Approximate values: calculated results with some random noise added.

The approximate HSE06 functional places the energy of segregation to the interface from within Al0.25Ga0.75As for the Al0.25Ga0.75As/GaAs(001) heterojunction with an interfacial Se_As defect (1.56×10¹⁴ cm⁻²) at about 0.04 eV.
We consider zinc occupying germanium or silicon sites at the interface of silicon grown on (001)-oriented Si0.75Ge0.25 (0.83×10¹⁴ cm⁻²) (remark: the alloy is an ordered stand-in), for which the approximate r2SCAN E_seg (from bulk Si) is about -0.21 eV.
The energy of segregation to the interface from within Al0.25Ga0.75As that approximate r2SCAN assigns to H_i at the Al0.25Ga0.75As/GaAs(001) heterointerface (0.78×10¹⁴ cm⁻²) is about 0.04 eV.
Q: What is the approximate HSE06 energy of segregation to the interface from within AlAs for H_i at the AlAs/GaAs(001) heterointerface (1.56×10¹⁴ cm⁻²) (remark: a nearly equal site gives another shift)? A: 0.08 eV.
Using approximate r2SCAN, we find that the E_seg (from bulk Si) for a substitutional Sn impurity (Ge or Si site) at the Si0.75Ge0.25-on-Si(001) interface (1.69×10¹⁴ cm⁻²) (remark: the alloy is an ordered stand-in) is about 0.00 eV.
For a system consisting of Ge on (110) Si with P substitution for either Ge or Si at the interface (0.8×10¹⁴ cm⁻²), the approximate r2SCAN E_seg (from bulk Ge) is 0.02 eV.
Density functional theory with approximate r2SCAN puts the energy of segregation to the interface from within Si0.75Ge0.25 for a substitutional Te impurity (Ge or Si site) at the Si0.75Ge0.25-on-Si(001) interface (1.69×10¹⁴ cm⁻²) (remark: the alloy is an ordered stand-in) at -0.07 eV.
When Ge on (001)-oriented Si0.25Ge0.75 with Pb occupying Ge or Si lattice sites at the interface (0.79×10¹⁴ cm⁻²) (remark: the alloy is an ordered stand-in) is treated with approximate r2SCAN, the energy of segregation to the interface from within Si0.25Ge0.75 is about -0.07 eV.
Turning to substitutional Bi on the Ge site at the GaAs/Ge(110) interface (1.46×10¹⁴ cm⁻²), the approximate HSE06 E_seg (from bulk Ge) amounts to -0.02 eV.
In approximate r2SCAN, the E_seg (from bulk Si) associated with a substitutional Bi impurity (Ge or Si site) at the Si0.5Ge0.5-on-Si(110) interface (1.19×10¹⁴ cm⁻²) (remark: the alloy is an ordered stand-in) is 0.01 eV.
